# A fitted model's guesses for known or invented materials

Calculations on TiHfAl6 (Cm) with ML-DFT-PBEsol yield a mass per unit volume of 5.04 g cm⁻³.